| Crystal | Space group | System | Functional | VBM depth below vacuum [eV] |
|---|---|---|---|---|
| triclinic Y₆CrSi₂S₁₄ | P1, #1 | (111̄) surface plane, from the bulk band edges | ML-HSE06 | 5.2 |
| trigonal strontium magnesium tantalate (Sr₃MgTa₂O₉) | P3̄m1, #164 | (101̄4) surface plane, from the bulk band edges | ML-HSE06 | 6.8 |
| hexagonal Mg₃HfO₅ | P6₃/mmc, #194 | (0001) surface plane, from the bulk band edges | ML-HSE06 | 6.4 |
| AgCrF7 | Pnma | (010) surface, from the bulk band edges | ML-r2SCAN | 8.6 |
| orthorhombic Hg₂ZnSeS₂ | Cmc2₁, #36 | (110) surface plane, from the bulk band edges | ML-r2SCAN+rVV10 | 5.7 |
| Ca3Se2S | P-3m1 | (10-10) surface, from the bulk band edges | ML-HSE06 | 4.8 |
| BaMo2O6 | C2/m | (001) surface, from the bulk band edges | ML-HSE06 | 2.8 |
| monoclinic Ni₃Cr₂O₆ | C2/m, #12 | (101̄) surface plane, from the bulk band edges | ML-HSE06 | 6.0 |
| trigonal ordered ZnTe₀.₇₅Se₀.₂₅ | P3̄, #147 | (0001) surface plane, from the bulk band edges | ML-HSE06 | 5.6 |
| monoclinic Li₂Al₂SeS₃ | C2, #5 | (111̄) surface plane, from the bulk band edges | ML-r2SCAN | 6.7 |
| monoclinic SbAsSe₂S | P2₁/c, #14 | (100) surface plane, from the bulk band edges | ML-HSE06 | 5.8 |
| rhombohedral Ba₆N₂Mo₃O₁₈ | R3̄m, #166 | (0001) surface plane, from the bulk band edges | ML-HSE06 | 5.9 |
| hexagonal barium stannate (BaSnO₃) | P6₃/mmc, #194 | (0001) surface plane, from the bulk band edges | ML-HSE06 | 5.9 |
| triclinic Eu₂CuGe₄O₁₂ | P1̄, #2 | (011̄) surface plane, from the bulk band edges | ML-r2SCAN | 7.0 |
| trigonal Na₂NF₆ | P3̄1m, #162 | (101̄1) surface plane, from the bulk band edges | ML-HSE06 | 9.5 |
| triclinic C₇H₁₂Li₂O₁₁S | P1̄, #2 | (110) surface plane, from the bulk band edges | ML-r2SCAN+rVV10 | 5.8 |